Surrogate-model predictions for known or invented materials (not simulated directly):

monoclinic Na2PSbSe4 (space group P21/c)
functional: ML-r²SCAN
shear modulus: 10 GPa

orthorhombic neodymium magnesium niobium nitride NdMg2NbN4 (space group Pnma)
functional: ML-r²SCAN
mean lattice thermal conductivity with one isotope of each element at 300 K by the Boltzmann equation in r2SCAN: 6 W/(m K)

monoclinic lanthanum hafnium technetium oxide La11Hf6Tc2O33 (space group C2/m)
functional: ML-r²SCAN
mean electron mass: 15 electron masses

tetragonal Cs3SrCu2(SCN)7 (space group I-42m)
functional: ML-HSE
estimated band gap: 4.3 eV

trigonal strontium indium rhenium oxide SrInReO6 (space group P-31c)
functional: ML-r2SCAN+U
shear modulus: 38 GPa

La/a-ZrO2
functional: ML-r²SCAN
remark: a learned potential made the glass; this method failed a lab check
effective work function: 3.6 eV

cubic potassium molybdenum telluride K2Mo3Te4 (space group Pm-3m)
functional: ML-r²SCAN
remark: without LO-TO splitting
top optical phonon: 263 cm⁻¹

monoclinic barium europium bismuth fluoride BaEu3BiF14 (space group C2/c), (010) facet, from the bulk band edges
functional: ML-HSE
ionization potential: 8.8 eV

ZrN(100)/MoTe2 monolayer contact
functional: ML-r2SCAN+rVV10 with HSE06 band edges
remark: this method failed a lab check
electron barrier: 0.4 eV

trigonal ordered Ba0.5Ca0.5ZnOS (space group P3m1), interstitial H atom, optimal growth conditions for forming the defect
functional: ML-r2SCAN with HSE06 band edges
remark: further charges may be stable
formation energy with Fermi level in mid gap: 0.8 eV

Cmcm FeAl6(001) on Fm-3m Cu(110), fit 3
functional: ML-r2SCAN+rVV10
remark: this method failed a lab check
work of separation: 3.3 J/m²

CsRbGdLuO4 (space group Cm)
functional: ML-r2SCAN+rVV10
mean electron mass: 0.6 electron masses